Properties predicted by machine learning for real and hypothetical materials (not first-principles results).

BaGe(BiSe3)2 (R-3, rhombohedral) was studied in ML-hybrid DFT (HSE06), where its optical permittivity ε_opt equals 9. Within ML-DFT (r2SCAN), K2ZnGeH5 (C2, monoclinic) is found to have an optical permittivity ε_opt of 3.5. Mg3Al8Ge3P14 (Pm, monoclinic) was studied in ML-DFT (r2SCAN), where its electronic dielectric permittivity εel (r2SCAN meta-GGA) equals 7.9. Within ML-hybrid DFT (HSE06), Sn2AlAsS5 (Cmc21) is found to have an optical permittivity ε_opt of 9.